According to ML-DFT-r2SCAN, Rb4WO5 (1-22) (P-1, triclinic) has a surface energy of 0.3 J/m². According to ML-DFT-r2SCAN, Sr2ZrGeO6 (P-1, triclinic) has a hole mass of 2.3 m_e. According to ML-r²SCAN+rVV10, CsTlGa2Cl8 (R-3, rhombohedral) has an electron effective mass of 0.8 electron masses. At the ML-DFT-r2SCAN level, Na3Sr3Pd2N (Pmmm, orthorhombic) shows a shear modulus of 15 GPa. At the ML-r²SCAN+rVV10 level, 1L PtS2 in contact with TiC(100) shows a unrelaxed work of separation of 0.7 J/m². According to ML-r²SCAN+rVV10, MnSb2S4 (R3) has a predicted band gap of 1.3 eV. According to an ML model of a dielectric-dependent hybrid + spin-orbit coupling, YInO3/SrSnO3 on PbSn0.5Ti0.5O3(001) (remark: this method failed a lab check) has a hole barrier from the first layer into the second of 0.9 eV. According to ML-DFT-r2SCAN, amorphous Al26.7Si11.7Zr3.3O34.4N23.9 (remark: a learned potential made the glass) has a static dielectric constant of 10.